Values estimated by a neural network (not calculations)

amorphous Ge46As8Sb46 by ML-r2SCAN+rVV10 (remark: a learned potential made the glass) -> tensile modulus 45.4 GPa
Na0.5Ag0.5Ta0.5Nb0.5O3/LaAlO3 on NdGaO3(001) by an ML model of a dielectric-dependent hybrid + SOC (remark: this method failed a lab check) -> valence band offset ΔEv (positive if lower in LaAlO3) 0.71 eV